# Properties predicted by machine learning for known or invented materials (not simulated directly)

ML-HSE06 hybrid DFT run on KBeCl2F (space group Pnma) finished: electronic permittivity = 2.3
ML-r2SCAN meta-GGA run on LiSb3O8 (space group Cmcm, No. 63) finished: electronic permittivity = 3.8
ML-HSE06 hybrid DFT run on Ba3Al6Zn3Te4Se11 (space group P1, No. 1) finished: electronic permittivity = 5.7
ML-r2SCAN meta-GGA run on GdAlO3 (space group Pna2_1, No. 33) finished: electronic permittivity by r2SCAN = 3.9
ML-r²SCANh run on TiAs2O7 (space group P2_1/c, No. 14) finished: electronic permittivity = 3.4
ML-r²SCAN+U and HSE06 run on Ba2VS(PS4)2 (space group C2/c, No. 15) finished: electronic permittivity = 4.7
ML-r2SCAN meta-GGA run on BeAlBO4 (space group Pnma, No. 62) finished: electronic permittivity by r2SCAN = 3.0
ML-HSE06 hybrid DFT run on La3AgSiS7 (space group P6_3, No. 173) finished: electronic permittivity = 6.2